Approximate values from a learned model for materials that may not exist:

Crystal & Theory & Remark & Young's modulus [GPa] \\
\hline
amorphous Ti85Ni15 oxide & ML-r2SCAN+rVV10 & a learned potential made the glass & 123 \\
AsS glass (atomic ratio As:S = 17:83) & ML-r2SCAN+rVV10 & a learned potential made the glass & 10.9 \\
amorphous Mo80Si20 oxide & ML-r2SCAN+rVV10 & a learned potential made the glass & 41.8 \\
Zr18.8Al12.8Ti3.9O64.5 glass & ML-r2SCAN+rVV10 & a learned potential made the glass & 142 \\
amorphous Zr36H35B29 at 2.307 g/cm³ & ML-r2SCAN+rVV10 & a learned potential made the glass & 179 \\
amorphous B45Al34Si13Zn8 oxide & ML-r2SCAN+rVV10 & a learned potential made the glass & 67 \\
Ga30.3Hf8.1O61.6 glass & ML-r2SCAN+rVV10 & a learned potential made the glass & 121 \\
amorphous N76Sn24 oxide & ML-r2SCAN+rVV10 & a learned potential made the glass & 44.3 \\
Ge17.4Ti7.5La6.8Nb2.4O65.9 glass & ML-r2SCAN+rVV10 & a learned potential made the glass & 76 \\
Al27.9La15.7O38.3N18 glass & ML-r2SCAN+rVV10 & a learned potential made the glass & 115 \\
Ca16.3Zr15.1Si7.4O61.2 glass & ML-r2SCAN+rVV10 & a learned potential made the glass & 93 \\
amorphous Ge18In21P23Se38 & ML-r2SCAN+rVV10 & a learned potential made the glass & 38.5 \\
SbTeSe glass (atomic ratio Sb:Te:Se = 44:7:49) & ML-r2SCAN+rVV10 & a learned potential made the glass & 19.8 \\
amorphous Si57Zn32Pb11 oxide & ML-r2SCAN+rVV10 & a learned potential made the glass & 60 \\
glassy PtWC (atomic ratio Pt:W:C = 75:19:6) & ML-r2SCAN meta-GGA & a learned potential made the glass; the modulus is about 15% above a fully relaxed glass's & 131 \\
FeH glass (atomic ratio Fe:H = 77:23, mass density 2.136 g cm⁻³) & ML-r2SCAN+rVV10 & a learned potential made the glass & 164 \\